Calculated results with some random noise added

{"compound": "baddeleyite (ZrO2)", "system": "missing oxygen atom adjacent to a niobium dopant on a zirconium site", "method": "approximate HSE06 hybrid DFT", "Eb ((Nb_Zr–v_O)[-] formed from Nb_Zr[-] + v_O[0], positive if bound) [eV]": 0.32}
{"compound": "alpha-Al2O3", "system": "nitrogen dopant on an oxygen site adjacent to a chlorine dopant on an oxygen site", "method": "approximate HSE06 hybrid DFT", "remark": "the host may rearrange around Cl_O–N_O(-2); at or just beyond a band edge in HSE06", "trap level Et − Ev (0/2-) [eV]": 8.15}
{"compound": "c-In2O3", "system": "nitrogen dopant on an oxygen site adjacent to a fluorine dopant on an oxygen site", "method": "approximate HSE06 hybrid DFT", "Eb ((F_O–N_O)[2+] formed from F_O[+] + N_O[+], positive if bound) [eV]": -0.32}
{"compound": "bixbyite Sc2O3", "system": "zirconium dopant on a scandium site adjacent to a nitrogen dopant on an oxygen site", "method": "approximate HSE06 hybrid DFT", "Eb ((N_O–Zr_Sc)[+] formed from N_O[0] + Zr_Sc[+], positive if bound) [eV]": 0.08}
{"compound": "HfZrO4", "space_group": "Pc", "system": "Ta on Hf's site next to interstitial O, an ordered alloy", "method": "approximate HSE06 hybrid DFT", "trap level Et − Ev (-/2-) [eV]": 4.89}
{"compound": "β-Si3N4", "system": "interstitial oxygen adjacent to silicon on the nitrogen site", "method": "approximate HSE06 hybrid DFT", "remark": "Si_N–O_i can rearrange into a lower defect; the host may rearrange around O_i(-2)", "Eb ((Si_N–O_i)[3-] formed from Si_N[-] + O_i[2-], positive if bound) [eV]": -0.19}
{"compound": "ferroelectric orthorhombic HfO2", "system": "missing hafnium atom adjacent to a titanium dopant on a hafnium site", "method": "approximate HSE06 hybrid DFT", "remark": "Ti_Hf–v_Hf can rearrange into a lower defect; v_Hf can rearrange into a lower defect", "Eb ((Ti_Hf–v_Hf)[2-] formed from Ti_Hf[0] + v_Hf[2-], positive if bound) [eV]": 0.06}
{"compound": "hafnon (HfSiO4)", "system": "nitrogen dopant on an oxygen site adjacent to an aluminum dopant on a silicon site", "method": "approximate HSE06 hybrid DFT", "trap level Et − Ev (-/2-) [eV]": 3.85}
{"compound": "zinc-blende GaSb", "space_group": "F-43m", "system": "missing antimony atom adjacent to a beryllium dopant on a gallium site", "method": "approximate HSE06 hybrid DFT", "remark": "the host may rearrange around Be_Ga–v_Sb(-2); v_Sb(-1) can rearrange into a lower defect; v_Sb can rearrange into a lower defect", "Eb ((Be_Ga–v_Sb)[2-] formed from Be_Ga[-] + v_Sb[-], positive if bound) [eV]": 0.05}
{"compound": "zinc-blende ZnS", "system": "sodium dopant on a zinc site adjacent to a silver dopant on a zinc site", "method": "approximate HSE06 hybrid DFT", "remark": "the host may rearrange around Ag_Zn–Na_Zn(+1)", "trap depth Ec − Et (+/0) [eV]": 3.18}
{"compound": "zinc-blende InP", "system": "missing indium atom adjacent to a nitrogen dopant on a phosphorus site", "method": "approximate HSE06 hybrid DFT", "remark": "N_P–v_In(+3) can rearrange into a lower defect; the host may rearrange around N_P–v_In(+3); N_P–v_In can rearrange into a lower defect; v_In(0) can rearrange into a lower defect; the host may rearrange around v_In(0); v_In can rearrange into a lower defect", "Eb ((N_P–v_In)[3+] formed from N_P[0] + v_In[0] + 3 h⁺, positive if bound) [eV]": 2.06}
{"compound": "cubic Y2O3", "space_group": "Ia-3", "system": "Si on Y's site next to a vacancy of O", "method": "approximate HSE06 hybrid DFT", "remark": "some electrons of Si_Y(-2) may be the host's own", "Eb ((Si_Y–v_O)[3-] formed from Si_Y[2-] + v_O[-], positive if bound) [eV]": 1.76}
{"compound": "CaF2", "space_group": "Fm-3m", "system": "vacancy of F next to interstitial H", "method": "approximate HSE06 hybrid DFT", "remark": "the atom fills the vacancy; at or just beyond a band edge in HSE06", "trap level Et − Ev (0/2-) [eV]": 9.2}
{"compound": "diamond cubic Si", "space_group": "Fd-3m", "system": "Al on Si's site next to S on Si's site", "method": "approximate HSE06 hybrid DFT", "Eb ((Al_Si–S_Si)[0] formed from Al_Si[-] + S_Si[+], positive if bound) [eV]": 1.19}
{"compound": "hexagonal GaN", "system": "magnesium dopant on a gallium site adjacent to a calcium dopant on a gallium site", "method": "approximate HSE06 hybrid DFT", "remark": "the host may rearrange around Ca_Ga–Mg_Ga(+1)", "trap level Et − Ev (+/0) [eV]": 0.04}
{"compound": "antiferrodistortive SrTiO3", "system": "interstitial hydrogen adjacent to a magnesium dopant on a titanium site", "method": "approximate HSE06 hybrid DFT", "remark": "sensitive to the host's soft mode; the perfect host can distort, which the reference lacks", "Eb (EF at midgap, positive if bound) [eV]": 0.03}